Rough figures, taken from calculations and perturbed at random.

The table lists the approximate r²SCAN+rVV10 with HSE06 band edges conduction band offset (SnSe2 relative to HfS3) for a bilayer with SnSe2 on top of HfS3 as about -0.4 eV.
In the approximate r²SCAN+rVV10 with HSE06 band edges description of a bilayer with MoSeTe on top of WSe2, the conduction band offset (MoSeTe relative to WSe2) is -0.20 eV.
If approximate r²SCAN+rVV10 with HSE06 band edges is used for a bilayer with ZrSSe on top of WSi2N4, the resulting conduction band offset (ZrSSe relative to WSi2N4) is -1.6 eV.
For reference, the approximate r²SCAN+rVV10 with HSE06 band edges conduction band offset (Cu2WS4 relative to GaSe) for Cu2WS4 on GaSe is about -0.44 eV.
We report the approximate r²SCAN+rVV10 with HSE06 band edges conduction band offset (Mo0.25W0.75Se2 relative to WTeS) for a bilayer with W0.75Mo0.25Se2 on top of WTeS as about 0.9 eV.
The entry for a bilayer with MoSTe on top of W0.75Mo0.25Se2 records the approximate r²SCAN+rVV10 with HSE06 band edges conduction band offset (MoSTe relative to Mo0.25W0.75Se2) as about -0.02 eV.
The conduction band offset (CF relative to PbI2) obtained with approximate r²SCAN+rVV10 with HSE06 band edges for a bilayer with CF on top of PbI2 is 0.0 eV.
Approximate r²SCAN+rVV10 with HSE06 band edges predicts the conduction band offset (LaOBr relative to BiOBr) for a bilayer with LaOBr on top of BiOBr to be about 2.3 eV.
Entry for HfNI on ZrS3: approximate r²SCAN+rVV10 with HSE06 band edges conduction band offset (HfNI relative to ZrS3) = 0.50 eV.
Within the approximate r²SCAN+rVV10 with HSE06 band edges approximation, the conduction band offset (GaGeTe relative to PbI2) for GaGeTe on PbI2 takes the value about 0.9 eV.
The approximate r²SCAN+rVV10 with HSE06 band edges prediction for the conduction band offset (MoSeS relative to BiTeCl) of a bilayer with MoSeS on top of BiTeCl is 0.75 eV.
The approximate r²SCAN+rVV10 with HSE06 band edges result for the conduction band offset (ZrNCl relative to BiClTe) of a bilayer with ZrNCl on top of BiClTe is -0.12 eV.
As for SnSb2Te4 on Bi2Te2S (remark: unreliable, as it has next to no gap), the conduction band offset (SnSb2Te4 relative to Bi2Te2S) with approximate r²SCAN+rVV10 with HSE06 band edges comes out at 0.75 eV.
According to approximate r²SCAN+rVV10 with HSE06 band edges, the conduction band offset (Bi2Te2Se relative to WSi2N4) for a bilayer with Bi2Te2Se on top of WSi2N4 equals -1.88 eV.
The value we adopt for the approximate r²SCAN+rVV10 with HSE06 band edges conduction band offset (Bi2Te2S relative to MoO3) of a bilayer with Bi2Te2S on top of MoO3 (remark: unreliable, as it has next to no gap) is about 0.25 eV.
The value we adopt for the approximate r²SCAN+rVV10 with HSE06 band edges conduction band offset (PtTeSe relative to SnSe2) of PtTeSe on SnSe2 is about 0.54 eV.
Checked the approximate r²SCAN+rVV10 with HSE06 band edges conduction band offset (MgCl2 relative to MoSi2N4) for a bilayer with MgCl2 on top of MoSi2N4 and got 1.54 eV.
The conduction band offset (Mo0.5W0.5Te2 relative to ZrS2) for a bilayer with W0.5Mo0.5Te2 on top of ZrS2 (remark: unreliable, as it has next to no gap), according to approximate r²SCAN+rVV10 with HSE06 band edges, is about 1.2 eV.
